# Machine-learning estimates for known or invented materials

ML-HSE06 + spin-orbit coupling gives the AlSb₀.₃₁₂₅As₀.₆₈₇₅–InAs heterointerface grown on InP(001) (remark: this method failed a lab check) a valence band lineup (first layer measured from the second layer) of -0.2 eV. ML-r²SCAN+rVV10 with HSE06 band edges gives a rhombohedral PdCoO₂(0001) contact to cubic SrS(100) (remark: this method failed a lab check) an n-SBH of 0.6 eV. ML-DD-RSH-CAM predicts that substitutional oxygen on the arsenic site in In₄CdAs₄S in R3m (remark: further charges may be stable) has an acceptor ionization energy (-1/0) of 0.8 eV. ML-r²SCAN with HSE06 band edges predicts that a hydrogen interstitial defect in yttrium scandium nitride YSc₂N₃ in P3̄m1 (remark: further charges may be stable) has a (0/+1) thermodynamic transition level above the valence band edge of 0.9 eV. ML-r²SCAN+rVV10 gives Si and In on each other's sites in In3Si4Sb5P2 in C2/m (charge: 0) an antisite pair formation energy (nearby sites) of 0.9 eV. ML-DFT-r2SCAN gives a Ni₃Ti electrode on a-HfO₂ (remark: a learned potential made the glass) a work of separation with slabs frozen at the interface geometry of 2.7 J m⁻². ML-DFT-r2SCAN predicts that a Mo₃Pt electrode on a-ZrO₂, with 2 interfacial O atoms per nm² (remark: a learned potential made the glass) has a work of separation with slabs frozen at the interface geometry of 3.2 J m⁻². ML-r²SCAN+rVV10 predicts that L10 MnPt(001) on orthorhombic Sr₂In₂O₅(100) (remark: this method failed a lab check) has a work of separation of 2.7 J m⁻². an ML model of the study of a defect (r²SCAN, against HSE06's band edges) gives a hydrogen interstitial defect in cadmium selenide in F4̄3m (remark: further charges may be stable) a ΔEf of the defect at midgap under optimal growth conditions for its formation of 1.3 eV. ML-DFT-HSE06 gives Am2Zn2As3 in C2/m an estimated bandgap energy of 0.0 eV. ML-r²SCAN with HSE06 band edges gives a vacant tin site in SnSr₄BaSb₂Se₃S₇ in Pmn2₁ (growth conditions most conducive to defect formation) (remark: further charges may be stable) a defect formation energy E^f for a mid-gap Fermi level of 1.6 eV. ML-r²SCAN with HSE06 band edges gives interstitial H in Hf2RhIrAs2 in Pm (remark: further charges may be stable) a (0/+1) thermodynamic transition level above the valence band edge of 0.5 eV. ML-DFT-r2SCAN predicts that chromium dissolved at low concentration in gold has an impurity solution energy relative to its pure element of -0.3 eV. ML-DFT-r2SCAN gives Si₃₃C₃₁ (011) in Pm a valence band maximum below the vacuum level of 5.1 eV. ML-DFT-PBEsol gives the Zr-Ni-Ir-In compound ZrNiIrIn in F4̄3m an electrical resistivity at 300 K of 51 μΩ cm. ML-r²SCAN+rVV10 gives amorphous Hf78Al18Y4 oxynitride with 6% N (remark: a learned potential made the glass) an E_form of -3.5 eV per atom. ML-DFT-r2SCAN predicts that the Zn-Ga-Al compound ZnGa₃Al₃ in P6₃/m has a bulk modulus K of 74 GPa. ML-r²SCAN+rVV10 predicts that amorphous Te57Zr34Ti9 oxide (remark: a learned potential made the glass) has an E of 61 GPa. ML-r²SCAN+rVV10 predicts that Bi2Te3 in R3m (at 300 K) has an isotopically pure κph of 1.6 W/m·K. ML-DFT-r2SCAN gives a crystalline HfNbC₂ electrode on a-HfO₂ (remark: a learned potential made the glass; this method failed a lab check) an effective work function (EWF) of 4.0 eV. ML-r²SCAN+rVV10 gives BL ThSe₂ (remark: this method failed a lab check) a work of separation of 0.31 J m⁻². ML-r²SCAN+rVV10 predicts that SrBaOTe (010) in Cmcm has a valence band maximum below the vacuum level of 4.8 eV. ML-DFT-r2SCAN predicts that zinc silicon nitride (010) in Cmce has an E_surf of 1.6 J m⁻². ML-DFT-r2SCAN predicts that Al₆B₁₆Mo₇₈ metallic glass (remark: a learned potential made the glass; the modulus is about 15% above a fully relaxed glass's) has an E of 197 GPa. ML-r²SCAN+rVV10 gives the manganese tin lead sulfide Mn₅SnPbS₁₀ in P4̄m2 an estimated bandgap energy of 0.0 eV. ML-r²SCAN+rVV10 predicts that Ta₂B(101) with a Cu₃Au(111) overlayer (remark: this method failed a lab check) has a work of separation of 3.8 J m⁻². ML-r²SCAN+rVV10 predicts that BL Ca₃Se₄ (remark: this method failed a lab check) has a work of separation of 0.31 J m⁻². ML-DFT-r2SCAN predicts that a neutral vacant oxygen site in barium copper niobium oxide Ba₂CuNbO₆ in I4/m (μ_O at the O-rich limit) has an E_form of 1.4 eV. ML-r²SCAN+rVV10 gives the (101̄) face of manganese niobium oxide MnNb₄O₁₂ in P1̄ an E_surf of 1.0 J m⁻². ML-r²SCAN on a learned potential's paths gives silver vacancy (Va_Ag) diffusion in Ag₃SbS₄ in I4̄2m (path: the easiest) a diffusion barrier of 0.4 eV. ML-r²SCAN+rVV10 with HSE06 band edges predicts that a cubic Nb₃Ge(110) contact to rhombohedral NaErS₂(101̄4) (remark: this method failed a lab check; 4f levels left out) has an n-SBH of 0.5 eV. ML-r²SCAN+rVV10 gives NbMoBN in Cmcm (remark: without LO-TO splitting) a highest phonon wavenumber at q = 0 (without LO–TO splitting) of 745 cm-1.